Surrogate-model predictions

| formula | case | theory | binding energy of the pair in charge state 0 [eV] |
|---|---|---|---|
| m-ZrO2 | nearest-neighbor pair of interstitial O and C at an O site | ML-HSE06 | 2.96 |